Estimates, from a fitted model

For each compound: ML-estimated forbidden gap [electron-volts]; ML-estimated volume per atom V₀ [Å³]; ML-estimated enthalpy of formation ΔH_f [eV/atom]; ML-estimated Debye θ [K]
SnGa2S is 0.96, 24.6, -0.38, 273
Hg0.91Pt0.09S is 1.45, 23.5, -0.24, 144
W2Pr6Cl18C3 is 2.32, 24.3, -1.88, 205
Sm3InTe2.4Se0.6O3 is 1.36, 22.1, -2.48, 231
BaPrAgS3 is 2.45, 25.2, -1.87, 248
SnGa4Se3 is 1.18, 24.6, -0.56, 233
Rb2Nd2Sb2Se9 is 1.46, 30.1, -1.14, 173
LiGe3As3 is 1.42, 22.4, -0.22, 270
Cd0.89Zn0.11S is 2.51, 24.5, -0.80, 226
Na0.2Cu0.8SnIrS4 is 1.05, 19.18, -0.56, 276
AsCd3Se4 is 1.58, 26.7, -0.51, 180
MnSrPO is 0.72, 17.64, -1.86, 325
La0.9Nd0.1MnAsO is 0.98, 19.09, -2.10, 284
Ba0.1Ca0.9B4O7 is 9.79, 8.32, -2.94, 908
CaCd2N2 is 1.23, 14.99, -0.33, 377
NiGeH2S4 is 2.00, 17.16, -0.40, 285
Ag7Au3CaO9 is 1.46, 14.48, -0.49, 195
HoIO is 4.53, 23.5, -3.01, 203
AlSnAsSe is 1.01, 25.3, -0.54, 227
ZnAgBSe3 is 2.39, 20.7, -0.41, 231
GaCrNa2S4 is 1.97, 19.79, -1.15, 324
Ca0.05Pb0.95Te0.6O0.35S0.05 is 0.74, 28.4, -0.71, 154
BS0.1N0.9 (P63/mmc) is 5.36, 9.98, -1.30, 766
Co3SiSb3O11 is 2.75, 12.28, -1.75, 427
Al0.2Ga3.8O7 is 4.84, 10.80, -2.23, 550
AgInSO is 1.80, 17.27, -0.89, 225
Sr2BaCl2O2 is 5.26, 22.6, -3.08, 278
CaYAg0.02Cu0.98S3 is 2.56, 20.6, -1.89, 321
FeGeAs2 (I-42d) is 0.44, 19.49, -0.10, 313
AgIn0.8Al0.2O2 is 2.49, 13.89, -1.43, 318
CdTbNaTe3 is 1.66, 31.5, -1.10, 161
SrRbSb is 1.31, 42.1, -0.88, 165